Machine-learning estimates, not calculations

crystal  functional  remark  result
P63/mmc PdTe(10-11) on Pnma TlAgTe(100)  ML-predicted r2SCAN+rVV10  this method failed a lab check: work of separation  interface separation energy 0.65 J/m2
P63/mmc Ti3Al(10-10) on Pm-3m MgAg(110)  ML-predicted r2SCAN+rVV10  -  interface separation energy 2.7 J/m2
YPt2(110) [Fd-3m] on PdHg(101) [P4/mmm]  ML-predicted r2SCAN+rVV10  -  interface separation energy 2.38 J/m2
In(110) [I4/mmm] on Nb4N5(001) [I4/m]  ML-predicted r2SCAN+rVV10  -  interface separation energy 1.04 J/m2
NiB(010) [Cmcm] on Nb3Sn(110) [Pm-3n]  ML-predicted r2SCAN+rVV10  -  interface separation energy 3.87 J/m2
NbGe2(10-11) [P6_222] on BiVO4(010) [Pbcn]  ML-predicted r2SCAN+rVV10  this method failed a lab check: work of separation  interface separation energy 1.1 J/m2
P4/mmm TiAl(110) on P63/mmc Nb2GaC(0001)  ML-predicted r2SCAN+rVV10  -  interface separation energy 4.45 J/m2
Ta(100) [Im-3m] on SiO2(01-11) [P3_221]  ML-predicted r2SCAN+rVV10  this method failed a lab check: work of separation  interface separation energy 2.77 J/m2
Na(110) in contact with PtSi(011)  ML-predicted r2SCAN+rVV10  this method has passed no lab check, and failed one on pairs that react  work of interfacial separation per unit area 1.6 J/m2
NdSe(100) [Fm-3m] on TiRu(100) [Pm-3m]  ML-predicted r2SCAN+rVV10  -  interface separation energy 2.78 J/m2
Cr(110) on B-ended W2B(001) (CuAl2 structure)  ML-predicted r2SCAN+rVV10  this method has passed no lab check, and failed one on pairs that react  work of interfacial separation per unit area 4.96 J/m2
ZnS(10-10) [P6_3mc] [4H polytype] on CaCrO4(100) [I4_1/amd]  ML-predicted r2SCAN+rVV10  -  interface separation energy 0.57 J/m2